Machine-learning estimates, not calculations

1. rutile SnO2 (P42/mnm), one N atom in place of a host O atom as a nearest neighbour of a single Si atom replacing O: ML-HSE06 binding energy for E_F pinned at the valence band's top -1.92 eV
2. HfSiO4 (I41/amd), C_Si-Lu_Si complex: estimated HSE06 binding energy for E_F pinned at the conduction band's bottom 0.09 eV
3. rutile TiO2 (P42/mnm), Ca_Ti substitution paired with a Co interstitial: estimated HSE06 binding energy (positive if they attract) (Fermi level at mid-gap) 0.41 eV
4. h-BN (P63/mmc), Ni on B's site next to interstitial Cr: ML-estimated HSE06 neutral-state association energy 4.94 eV
5. HfZrO4 (Pc), complex of indium in place of one hafnium atom and scandium replacing a hafnium atom, an ordered alloy: ML-predicted HSE06 equilibrium binding energy at mid-gap -0.13 eV
6. molybdenite (MoS2) (P63/mmc), complex of beryllium on the molybdenum site and iron replacing a molybdenum atom: ML-predicted HSE06 binding energy with the Fermi level at the valence band's top 0.18 eV
7. monoclinic HfO2, As on Hf's site next to F on O's site: estimated HSE06 binding energy (positive if they attract) (As_Hf(-3) + F_O(-1) → As_Hf–F_O(-4)) 1.55 eV
8. theta-Al2O3, complex of La replacing an Al atom and the Al vacancy: ML-HSE06 pair binding energy at total charge +1 1.26 eV
9. β-Ga2O3, first-neighbour pair formed by S on the O sublattice and Sr occupying one Ga site: surrogate HSE06 binding energy associated with S_O(0) + Sr_Ga(-1) → S_O–Sr_Ga(-1) -0.13 eV
10. wurtzite GaN, S in place of one N atom next to a vacant N site: ML-predicted HSE06 binding energy (positive if they attract) (Fermi level at mid-gap) -0.25 eV
11. CaF2 (Fm-3m), V_Ca-Co_i pair: surrogate HSE06 pair binding energy at total charge +2 2.78 eV
12. hexagonal La2O3 (P-3m1), Al_La-Br_O complex: ML-HSE06 E_B (neutral) 1.06 eV